VN2 in #191 / ML-r²SCAN / ρ(300 K): 28 micro-ohm cm
Ca2Mg3Au2 in #12 / ML-r²SCAN / ρ(300 K): 14 micro-ohm cm
SrSeGe in #194 / ML-GGA-PBEsol / ρ(300 K): 67 micro-ohm cm
TaMn3 in #221 / ML-r²SCAN / ρ(300 K): 32 micro-ohm cm
TiMn4Sn in #216 / ML-GGA-PBEsol / ρ(300 K): 141 micro-ohm cm
NaV6Fe2Sn3Sb4 in #7 / ML-r²SCAN / ρ(300 K): 154 micro-ohm cm
Nb5Pb2Te2 in Amm2 / ML-r²SCAN / ρ(300 K): 153 micro-ohm cm
Au4Zn3In2 in #123 / ML-r²SCAN / ρ(300 K): 13 micro-ohm cm
DyPtHfRu3 in #99 / ML-r²SCAN / ρ(300 K): 12 micro-ohm cm
YbRu2Ge2 in #139 / ML-r²SCAN / ρ(300 K): 21 micro-ohm cm
MnNiMo2 in #38 / ML-r²SCAN / ρ(300 K): 45 micro-ohm cm
Al2Re3Ni2BIr7 in #225 / ML-GGA-PBEsol / ρ(300 K): 65 micro-ohm cm
Mg3ZrV4Ni4 in #51 / ML-r²SCAN / ρ(300 K): 71 micro-ohm cm
YRh3B2 in #191 / ML-r²SCAN / ρ(300 K): 33 micro-ohm cm
Ca5N2 in #15 / ML-r²SCAN / ρ(300 K): 24 micro-ohm cm
Ni2GaSb2 in #164 / ML-r²SCAN / ρ(300 K): 16 micro-ohm cm
CaNiAl in #109 / ML-r²SCAN / ρ(300 K): 21 micro-ohm cm
SmNbC2 in #166 / ML-r²SCAN / ρ(300 K): 49 micro-ohm cm
Ti5GeSb3 in #193 / ML-PBEsol+SOC / ρ(300 K): 69 micro-ohm cm
CaBeSi in #194 / ML-r²SCAN / ρ(300 K): 62 micro-ohm cm
Ba3Li3U3Tl2Cr2Te13 in #63 / ML-GGA-PBEsol / ρ(300 K): 164 micro-ohm cm
SrPd2Ta2 in I4/mmm / ML-r²SCAN / ρ(300 K): 31 micro-ohm cm
WTh in #51 / ML-PBEsol+SOC / ρ(300 K): 47 micro-ohm cm
YScAg2SnGe in #47 / ML-r²SCAN / ρ(300 K): 43 micro-ohm cm